Estimates for ideal, clean interfaces

a hexagonal Nb3S4(10-10)/tetragonal NbP(001) junction was studied in surrogate r2SCAN+rVV10, where its W_sep equals 2.92 J/m2.

Within surrogate r2SCAN+rVV10, the interface between Ba(110) and TiAl-terminated Ti3AlC(001) (remark: this method has passed no lab check, and failed one on pairs that react) is found to have a W_sep of 1.39 J/m2.